Estimated by a model fitted to DFT

- α-Al2O3, F at a site normally held by O adjacent to a single Sn atom replacing Al: ML-predicted HSE06 energy released by the reaction F_O(-1) + Sn_Al(-1) + 2 e⁻ → F_O–Sn_Al(-4) 2.16 eV
- cubic diamond (C), nearest-neighbor pair of interstitial O and Al replacing a C atom: surrogate HSE06 (remark: shallow levels aren't counted) 0/-1 charge-state transition energy above the VBM 2.04 eV
- monoclinic ZrO2, nearest-neighbour pair of S substituting for O and an extra Fe atom between lattice sites: ML-HSE06 Fermi-level-dependent binding energy at the host's own trapped hole's level -3 eV
- HfO2 in P21/c, Cu in interstitial configuration with charge 0, monoclinic: ML-r2SCAN kinetic barrier to long-range diffusion 1.91 eV
- rutile TiO2 in P42/mnm, Al_Ti-Cr_i complex: ML-estimated HSE06 (remark: shallow levels aren't counted) ε(+1/0) − E_V 2.37 eV
- bulk hexagonal BN, complex of the Si-on-B substitution and the Ta_B substitutional defect at nearest-neighbour separation: estimated HSE06 binding energy (positive if they attract) (Fermi level at the valence band's top) -1.45 eV
- InP in F-43m, +1 state of Cl_P with a neighbouring V_P, zinc-blende: estimated HSE06 migration barrier 2.28 eV
- InGaZnO4 in P2/m, Y interstitial, q = +3, ordered crystalline: ML-estimated HSE06 hopping barrier for long-range diffusion 1.39 eV
- 4H-SiC in P63mc, Al_C-Ti_C pair: ML-predicted HSE06 binding energy of the neutral pair 0.59 eV
- antiferrodistortive SrTiO3, first-neighbour pair formed by C occupying one O site and one Sr atom in place of a host O atom: ML-estimated HSE06 reaction energy gain for C_O(-2) + Sr_O(0) → C_O–Sr_O(-2) 0.59 eV
- bulk 2H-MoS2, P on Mo's site next to interstitial Li: ML-HSE06 defect-pair binding energy for P_Mo(-1) + Li_i(+1) → P_Mo–Li_i(0) 0.69 eV
- zinc-blende GaAs, indium on the gallium site beside arsenic substituting for gallium: estimated HSE06 (remark: shallow levels aren't counted) position of the +1/0 level above the VBM 0.81 eV
- wurtzite BeO, Re_Be-H_i complex: ML-estimated HSE06 (remark: shallow levels aren't counted) location of ε(+3/+2) above the valence band edge 2.52 eV
- hexagonal La2O3, interstitial Te atom with charge 0: surrogate r2SCAN migration enthalpy 0.7 eV
- β-Ga2O3 in C2/m, 1NN complex of Li occupying one Ga site with a single C interstitial: ML-estimated HSE06 (remark: shallow levels aren't counted) +2/+1 thermodynamic level (from VBM) 1.19 eV
- WSe2, mobile interstitial Cr [+1], bulk 2H: estimated r2SCAN long-range migration barrier 1.05 eV
- c-In2O3, Ca replacing an In atom paired with F in place of one O atom: ML-estimated HSE06 defect-pair binding energy for Ca_In(0) + F_O(+1) → Ca_In–F_O(+1) 0.45 eV
- zircon-type HfO4Si, diffusion of interstitial vanadium, triply positive: estimated r2SCAN meta-GGA migration barrier 0.74 eV
- C-type Y2O3, nearest-neighbor pair of interstitial Fe and La substituting for Y: ML-predicted HSE06 reaction energy gain for La_Y(0) + Fe_i(-1) → La_Y–Fe_i(-1) 0.23 eV
- orthorhombic Si2N2O, one Be atom in an interstitial position immediately neighbouring the Be_Si substitutional defect: surrogate HSE06 (remark: shallow levels aren't counted) energy of the +1/0 transition above the valence band top 0.87 eV
- low quartz (SiO2), Ga replacing an O atom next to an extra, interstitial Cu atom: estimated HSE06 Fermi-level-dependent binding energy at the valence band's top -2.23 eV
- Hf0.5Zr0.5O2 in hafnia's polar orthorhombic form, with Hf and Zr in alternate (001) planes, Ca on Hf's site next to La on Hf's site: estimated HSE06 binding energy with the Fermi level at the conduction band's bottom -0.28 eV
- diamond cubic Si in Fd-3m, substitutional Mg on the Si site as a nearest neighbour of Sn on the Si sublattice: surrogate HSE06 (remark: shallow levels aren't counted) ε(+1/0) referenced to the valence band edge 0.09 eV
- zinc-blende BAs, Hf_B-Li_i complex: ML-predicted HSE06 binding energy (positive if they attract) (Hf_B(+1) + Li_i(+1) → Hf_B–Li_i(+2)) -0.13 eV
- wurtzite AlN, Fe on Al's site next to K on Al's site: ML-predicted HSE06 binding energy of the complex formed via Fe_Al(0) + K_Al(0) → Fe_Al–K_Al(0) 0.56 eV
- rock-salt MgO, bromine substituting for oxygen paired with a sodium interstitial: surrogate HSE06 (remark: shallow levels aren't counted) +2/0 level, VBM-referenced 5.88 eV
- rutile SnO2, nearest-neighbour pair of the Sn monovacancy and La on the Sn sublattice: surrogate HSE06 energy lowering upon pairing, La_Sn(+1) + v_Sn(0) → La_Sn–v_Sn(+1) 3.01 eV
- wurtzite GaN, Br replacing a N atom next to Si replacing a N atom: ML-estimated HSE06 (remark: shallow levels aren't counted) ε(+1/-1) referenced to the valence band edge 3.2 eV
- Si3N4 in P63/m, migration of interstitial Hf, β-phase, charge +1: ML-predicted HSE06 long-range migration barrier 1.04 eV
- cubic ZnSe, O at an interstitial site and the Fe interstitial on neighbouring sites: ML-predicted HSE06 complex binding energy for total charge +2 0.41 eV
- zinc-blende CdTe, germanium replacing a cadmium atom next to a copper atom at an interstitial site: ML-predicted HSE06 fixed-charge binding energy (q = +3) -0.57 eV
- zinc-blende GaSb, Zn_Ga-F_i pair: ML-predicted HSE06 association energy for Zn_Ga(-1) + F_i(+1) → Zn_Ga–F_i(0) 0.28 eV